Estimates for ideal, clean interfaces

cubic Fe₄N(100) with an orthorhombic LaRh(001) overlayer | ML-estimated r2SCAN+rVV10 | work of separation 2.99 J/m²
orthorhombic PdSi(101) with a L12 ScRh₃(100) overlayer | ML-estimated r2SCAN+rVV10 | work of separation 3.89 J/m²
rhombohedral RbPrSe₂(101̄4) with a cubic CoSi₂(110) overlayer | ML-estimated r2SCAN+rVV10 (remark: this method failed a lab check: work of separation) | work of separation 0.88 J/m²
body-centered cubic Nb(110) with a hexagonal WC(101̄0) overlayer | ML-estimated r2SCAN+rVV10 | work of separation 5.77 J/m²